Estimates, from a fitted model

# ML-estimated highest phonon frequency [cm⁻¹]; ML-estimated Debye θ [K]; ML-estimated volume per atom [Å³]; ML-estimated thermal conductivity [W/(m K)]
Na<sub>2</sub>PtN<sub>2</sub>: 810 321 14.01 6.0
C<sub>4</sub>N<sub>5</sub>Se<sub>3</sub>Cl<sub>3</sub>: 2000 174 19.43 2.2
In2Te1.5Se1.5: 230 162 32.9 0.9
I-42d HgGe2N2: 770 294 16.19 6.9
Fm-3m K1.97Cs0.03PtI6: 190 115 38.1 0.62
Cs6SnBr8: 130 112 43.2 0.33
Y<sub>2</sub>GaCoO<sub>6</sub>: 690 519 11.11 3.3
Gd<sub>3</sub>YO<sub>6</sub>: 610 390 15.50 4.9
R32 NdGa<sub>3</sub>La<sub>4</sub>O<sub>12</sub>: 700 415 14.17 2.2
K<sub>2</sub>V<sub>2</sub>W<sub>3</sub>Se<sub>12</sub>: 360 153 25.6 1.2
NbO<sub>8</sub>Tl<sub>3</sub>: 780 297 13.07 2.0
Ga4GdFe3O12: 730 549 10.38 4.4
P2<sub>1</sub>/c Cl<sub>4</sub>Sn: 400 131 31.8 1.1
Fe3WO6: 790 400 11.02 2.7
AlCuS<sub>0.25</sub>Se<sub>1.75</sub>: 410 286 21.1 1.9
Pr<sub>2</sub>Pt<sub>2</sub>O<sub>7</sub>: 650 412 12.84 5.0
NaBC: 1100 869 10.08 36
Ag<sub>2</sub>GeO<sub>3</sub> (silver metagermanate): 790 231 14.25 1.2
Cs<sub>2</sub>NiI<sub>4</sub>: 210 91.6 46.3 0.51
TiFeBi₀.₉₃Sm₀.₀₇PbO₆: 710 323 12.90 1.7
Sr<sub>2</sub>NiSO<sub>6</sub>: 1100 406 12.11 2.6
Li<sub>4</sub>TeRh<sub>6</sub>S<sub>3</sub>O<sub>23</sub>: 1100 391 11.46 3.2
In2RuO5: 720 431 11.88 5.7
NLi4F: 660 716 9.85 4.1
CuCo<sub>2</sub>AlTe<sub>4</sub>: 330 216 24.3 3.7
GeSb (germanium antimonide): 210 218 26.3 18
Ti<sub>0.3</sub>Zr<sub>0.7</sub>C<sub>0.9</sub>: 620 739 12.62 30
Ti<sub>2</sub>Nb<sub>2</sub>S<sub>9</sub>: 430 305 19.68 2.4
TaGeP: 390 438 15.69 15
Rb2WI6: 190 98.9 40.2 0.63
Cs$_3$TaTe$_4$: 220 94.6 46.4 0.64
K2PdN2: 1100 266 19.81 3.2